{"formula": "orthorhombic Zr₃N", "sg": "Cmme, no. 67", "xc": "ML-DFT-r2SCAN", "enthalpy of formation [eV per atom]": -1.00}
{"formula": "cubic MgSi₇", "sg": "Fm-3m, no. 225", "xc": "ML-DFT-r2SCAN", "enthalpy of formation [eV per atom]": 0.15}